crystal & functional & remark & energy of formation (E_form) [eV/atom] \\
\hline
amorphous Al46Sr31Sc14Si9 oxide & ML-r2SCAN meta-GGA & a learned potential made the glass & -3.26 \\
amorphous Si63Sc31Mg6 oxynitride with 27% N & ML-r2SCAN meta-GGA & a learned potential made the glass & -2.59 \\
amorphous Si56Mg39Ta5 oxide & ML-r2SCAN meta-GGA & a learned potential made the glass & -2.92 \\
amorphous Ge47Ga10S43 & ML-r2SCAN+D3 & a learned potential made the glass & -0.20 \\